Machine-learning estimates for real and hypothetical materials (not simulated directly)

When Sr₂GeSe₄(010) deposited on CuInS₂(110) is calculated with ML-r2SCAN+rVV10 with HSE06 band edges, the VBO (Sr₂GeSe₄ − CuInS₂) is -0.68 eV. When P-4m2 InGaSb2(100) [zincblende (110)] on P42/mnm NiF2(110) is calculated with ML-r2SCAN+rVV10 with HSE06 band edges, the VBO (InGaSb₂ − NiF₂) is 3.67 eV. When Bi₂OS₂(001) deposited on MgF₂(110) is calculated with ML-r2SCAN+rVV10 with HSE06 band edges, the VBO (Bi₂OS₂ − MgF₂) is 5.41 eV. We ran ML-r2SCAN+rVV10 with HSE06 band edges on F-43m InAs(110) on R-3m KNdS2(0001), fit 4 (remark: 4f levels left out) and found that its VBO (InAs − KNdS₂) is -0.59 eV. We ran ML-r2SCAN+rVV10 with HSE06 band edges on YN(100) deposited on SmN(100) (Fm3̄m) (remark: 4f levels left out) and found that its VBO (YN − SmN) is -0.22 eV. We ran ML-r2SCAN+rVV10 with HSE06 band edges on cubic SrZrO₃(110) deposited on LaTaO₄(001) and found that its VBO (SrZrO₃ − LaTaO₄) is -0.03 eV. When SrAgP(101̄2) deposited on t-ZrO₂(001) is calculated with ML-r2SCAN+rVV10 with HSE06 band edges, the VBO (SrAgP − ZrO₂) is 4.78 eV. When CsCuO(100) deposited on Cu₃NbS₄(110) is calculated with ML-r2SCAN+rVV10 with HSE06 band edges, the VBO (CsCuO − Cu₃NbS₄) is 1.07 eV. When BeSe(100) deposited on Tm₂O₂S(011̄1) is calculated with ML-r2SCAN+rVV10 with HSE06 band edges (remark: 4f levels left out), the VBO (BeSe − Tm₂O₂S) is 1.30 eV. We ran ML-r2SCAN+rVV10 with HSE06 band edges on BaCu₂Se₂(101) deposited on AlSb(110) and found that its VBO (BaCu₂Se₂ − AlSb) is -0.23 eV. When CuAlTe₂(001) deposited on RbGeI₃(100) is calculated with ML-r2SCAN+rVV10 with HSE06 band edges, the VBO (CuAlTe₂ − RbGeI₃) is -0.94 eV. When AgScO₂(011̄2) deposited on BaSnO₃(110) is calculated with ML-r2SCAN+rVV10 with HSE06 band edges, the VBO (AgScO₂ − BaSnO₃) is 1.53 eV. When K₂Pt(110) deposited on CaMnO₃(001) is calculated with ML-r2SCAN+rVV10 with HSE06 band edges, the VBO (K₂Pt − CaMnO₃) is 1.30 eV. When Pm-3m SrTiO3(110) on Fm-3m Xe(100) is calculated with ML-r2SCAN+rVV10 with HSE06 band edges, the VBO (SrTiO₃ − Xe) is 1.20 eV. When InSb(110) deposited on SrSb₂O₆(101̄2) is calculated with ML-r2SCAN+rVV10 with HSE06 band edges, the VBO (InSb − SrSb₂O₆) is 3.84 eV. When Pnma SrSnO3(010) on Pna21 ZnSiN2(100), fit 2 is calculated with ML-r2SCAN+rVV10 with HSE06 band edges, the VBO (SrSnO₃ − ZnSiN₂) is -1.11 eV. When P4/nmm LaOF(001) on Fd-3m MgAl2O4(111) is calculated with ML-r2SCAN+rVV10 with HSE06 band edges, the VBO (LaOF − MgAl₂O₄) is 0.24 eV. When CuAlSe₂(110) deposited on La₂O₂Te(103) is calculated with ML-r2SCAN+rVV10 with HSE06 band edges, the VBO (CuAlSe₂ − La₂O₂Te) is -0.32 eV. We ran ML-r2SCAN+rVV10 with HSE06 band edges on PbZrO₃(001) deposited on trigonal GeO₂(101̄1) and found that its VBO (PbZrO₃ − GeO₂) is 2.05 eV. When Cu₂SiS₃(010) deposited on TiNiSn(110) is calculated with ML-r2SCAN+rVV10 with HSE06 band edges, the VBO (Cu₂SiS₃ − TiNiSn) is -0.46 eV. When Ga₂Te₅(121) deposited on hexagonal GaN(101̄0) is calculated with ML-r2SCAN+rVV10 with HSE06 band edges, the VBO (Ga₂Te₅ − GaN) is 1.25 eV. We ran ML-r2SCAN+rVV10 with HSE06 band edges on C2/c SrGeO3(10-1) on Ia-3 In2O3(110) and found that its VBO (SrGeO₃ − In₂O₃) is -0.89 eV. We ran ML-r2SCAN+rVV10 with HSE06 band edges on P4mm PbTiO3(210) on P42/mnm SnO2(100) and found that its VBO (PbTiO₃ − SnO₂) is 1.85 eV. We ran ML-r2SCAN+rVV10 with HSE06 band edges on RbI(100) deposited on InSiTe₃(0001) and found that its VBO (RbI − InSiTe₃) is -0.68 eV.